Task: estimate the ML-r²SCAN+rVV10 result for amorphous Hf81Mg19 oxynitride with 48% N (remark: a learned potential made the glass).
Answer: Young's modulus 159 GPa